## Pm-3n V3Ge(100) on I-42m Zr3GeO8(001)
ML-r²SCAN+rVV10 results
remark: this method failed a lab check
work of interfacial separation: 2.7 J/m2

## rhombohedral molybdenum diboride (10-11)/α-W (110) stack
ML-r²SCAN+rVV10 results
remark: this method failed a lab check
work of interfacial separation: 5.3 J/m2

## rhombohedral bismuth selenide (0001)/rhombohedral cadmium chloride (0001) stack
ML-r²SCAN+rVV10 results
remark: this method failed a lab check
work of interfacial separation: 0.2 J/m2

## rhombohedral zinc metagermanate (0001)/cubic sodium selenide (111) stack
ML-r²SCAN+rVV10 results
remark: this method failed a lab check
work of interfacial separation: 1.0 J/m2